Machine-learning estimates, not calculations

[estimated r2SCAN+rVV10] R-3m PtCoO2(0001) on Fm-3m HoAs(100): interfacial work of separation = 3.81 J/m²
[estimated r2SCAN+rVV10] aluminum phosphate (0001) [P3_121]/RbLaSe2(10-14) [R-3m] interface: interfacial work of separation = 1.24 J/m²
[estimated r2SCAN+rVV10] lanthanum bismuthide (100) [Fm-3m]/thorium monotelluride (100) [Pm-3m] interface: interfacial work of separation = 1.63 J/m²
[estimated r2SCAN+rVV10] P63/mmc Ti(10-11) on P4/mmm MnPt(001): interfacial work of separation = 4.77 J/m²
[estimated r2SCAN+rVV10] NaErS2(10-14) [R-3m]/Ga2AsP(001) [P-4m2] [zincblende (100)] interface: interfacial work of separation = 0.86 J/m²
[estimated r2SCAN+rVV10] Im-3m Nb(111) on F-43m AlAs(110) (remark: this method failed a lab check: work of separation): interfacial work of separation = 3.04 J/m²
[estimated r2SCAN+rVV10] F-43m NiMnSb(111) on I41/amd ThCl4(101) (remark: this method failed a lab check: work of separation): interfacial work of separation = 0.74 J/m²
[estimated r2SCAN+rVV10] F-43m BeS(110) on R-3 MgPdF6(01-12): interfacial work of separation = 0.81 J/m²
[estimated r2SCAN+rVV10] Ti2GaC(0001) [P6_3/mmc]/zinc sulfide (100) [F-43m] interface (remark: this method failed a lab check: work of separation): interfacial work of separation = 3.02 J/m²
[estimated r2SCAN+rVV10] IrGe(001) [Pnma]/Zn2PN3(100) [Cmc2_1] interface (remark: this method failed a lab check: work of separation): interfacial work of separation = 1.71 J/m²
[estimated r2SCAN+rVV10] Fd-3m YIr2(111) on P-4m2 CdZnTe2(100) [zincblende (110)] (remark: this method failed a lab check: work of separation): interfacial work of separation = 1.83 J/m²
[estimated r2SCAN+rVV10] palladium(100) [Fm-3m]/thorium silicate (110) [I4_1/amd] interface (remark: this method failed a lab check: work of separation): interfacial work of separation = 1.18 J/m²
[estimated r2SCAN+rVV10] P4/mmm TiAl(001) on P63/mmc Ta2AlC(0001): interfacial work of separation = 5.17 J/m²
[estimated r2SCAN+rVV10] hafnium nitride (100) [Fm-3m]/cobalt disilicide (111) [Fm-3m] interface: interfacial work of separation = 2.57 J/m²
[estimated r2SCAN+rVV10] silver sulfate (011) [Fddd]/cesium lead fluoride (110) [Pm-3m] interface: interfacial work of separation = 0.54 J/m²
[estimated r2SCAN+rVV10] tantalum hemicarbide (0001) [P-3m1]/copper germanium telluride (121) [Imm2] interface: interfacial work of separation = 2.94 J/m²
[estimated r2SCAN+rVV10] P63/mmc Zr(0001) on Pa-3 PtAs2(110) (remark: this method failed a lab check: work of separation): interfacial work of separation = 3.63 J/m²
[estimated r2SCAN+rVV10] Fm-3m ZrN(100) on Pnma YCuS2(100) (remark: this method failed a lab check: work of separation): interfacial work of separation = 0.98 J/m²
[estimated r2SCAN+rVV10] ruthenium aluminide (100) [Pm-3m]/tin dioxide (101) [P4_2/mnm] interface (remark: this method failed a lab check: work of separation): interfacial work of separation = 3.22 J/m²
[estimated r2SCAN+rVV10] hafnium(10-11) [P6_3/mmc]/vanadium aluminum carbide (0001) [P6_3/mmc] interface: interfacial work of separation = 4.27 J/m²
[estimated r2SCAN+rVV10] chromium(110) [Im-3m]/phosphorus pentoxide (100) [Pnma] interface (remark: this method failed a lab check: work of separation): interfacial work of separation = 0.44 J/m²
[estimated r2SCAN+rVV10] Nb5N6(0001) [P6_3/mcm]/KNdTe2(0001) [R-3m] interface (remark: this method failed a lab check: work of separation): interfacial work of separation = 0.98 J/m²
[estimated r2SCAN+rVV10] lanthanum copper oxyselenide (102) [P4/nmm]/InGaAs2(100) [P-4m2] [zincblende (110)] interface: interfacial work of separation = 0.76 J/m²
[estimated r2SCAN+rVV10] zirconium monosilicide (111) [Cmcm]/ScNiBi(110) [F-43m] interface (remark: this method failed a lab check: work of separation): interfacial work of separation = 2.13 J/m²